According to ML-r²SCAN+U, F6 K1 Mo1 Sr1 (P-31c) has a spontaneous magnetization of 0.220 T.
According to ML-r2SCAN meta-GGA, Ag1 As8 Au1 Cd3 Pd6 (R3m) has an elastic stiffness C12 of 90 GPa.
According to ML-r2SCAN meta-GGA, InRu3N5 (Pmm2) has a maximum local magnetic moment of 0.52 Bohr magnetons.
According to ML-r2SCAN meta-GGA, Al9 Ca2 Y1 (P4/mmm) has a Debye sound velocity v_D of 4.80 km s⁻¹.
According to ML-r2SCAN meta-GGA, Er1 Pt1 (Cmcm) has a position of the lowest plasmon resonance of 12.6 eV.
According to ML-r2SCAN meta-GGA, BaMgIn2Ge (Imm2) has a bulk resistivity × electron mean free path of 42.0 ×10⁻¹⁶ Ω m².
At the ML-r²SCAN+rVV10 with HSE06 band edges level, an aluminum dopant on a zinc site (AlZn) in Cs1 Ho1 Te3 Zn1 (Cmcm) (Δμ at the growth limit of lowest defect ΔH_f) (remark: further charges may be stable) shows a formation energy E_f of the defect with charge +1 for a Fermi level at the top of the valence band of -0.82 eV.
At the ML-r2SCAN meta-GGA level, F8 Rb2 Tl1 Y1 (Pmmm) shows a predicted spin-orbit-corrected direct band-gap energy of 3.73 eV.